Estimates only: a machine-learned model predicted what each named method would give, and no value below is a calculation or measurement. Some random noise has been added.

Q: What is the ML-estimated r2SCAN interface segregation energy for the S_Si substitutional defect at the plane of contact between VSi2 and SiGe(001) (remark: an idealized interface)? A: -2.91 eV.
Within ML-estimated r2SCAN, the minimum segregation energy (interface minus semiconductor interior, at the most favourable site) for the Sc_i defect at the Sc5Si3/SiGe(001) interface (remark: an idealized interface) comes to -2.14 eV.
Note that the ML-estimated r2SCAN segregation energy (negative when the best interface site is more stable than a site inside the semiconductor) for the O_i defect in the interfacial region of ScSi (CrB type)/SiGe(001) (remark: an idealized interface) is -2.7 eV.
The ML-estimated r2SCAN result for the best-site segregation energy of an interstitial Zn atom at the interface between CuAl and Si(001) (remark: an idealized interface) is -1.7 eV.
The ML-estimated r2SCAN result for the segregation energy per dopant atom of Zr at an interstitial site at the interface of Ge(001) with an overlayer of amorphous SiO2 (remark: an idealized interface; a learned potential made the glass) is -5.46 eV.
Next is one Cr atom in an interstitial position at the HfSi/SiGe(001) interface (remark: an idealized interface), where ML-estimated r2SCAN puts the best-site segregation energy (interface minus semiconductor interior) at -2.63 eV.
Question: For Sb on a host lattice site at the plane of contact between LaRh2 and SiGe(001) (remark: an idealized interface), what is the segregation energy per dopant atom in ML-estimated r2SCAN? Answer: -0.9 eV.
The ML-estimated r2SCAN functional places the interfacial dopant segregation energy for a single Pt interstitial located at the Si(001)/amorphous Al2Ti2O7 boundary (remark: an idealized interface; a learned potential made the glass) at -0.12 eV.
ML-estimated r2SCAN predicts the segregation energy per dopant atom for As on the Si sublattice at the plane of contact between amorphous Hf0.7Ga0.3O1.85 and SiGe3(001) (remark: an idealized interface; a learned potential made the glass) to be -0.4 eV.
Checked the ML-estimated r2SCAN segregation energy (minimum dopant energy over interface sites minus its energy within the semiconductor) for an interface between CaSi (CrB type) and Si(110) containing a single B interstitial (remark: an idealized interface) and got -1.41 eV.
The short answer is that the ML-estimated r2SCAN bulk-to-interface transfer energy (dopant energy at the best interface site minus that in the semiconductor) for an extra Hf atom between lattice sites at the junction of YGe and Si(111) (remark: an idealized interface) is -1.69 eV.
Note on Zn on the Si sublattice at the interface of Si(110) with an overlayer of SrSi (remark: an idealized interface): minimum segregation energy (interface minus semiconductor interior, at the most favourable site) with ML-estimated r2SCAN is -2.2 eV.
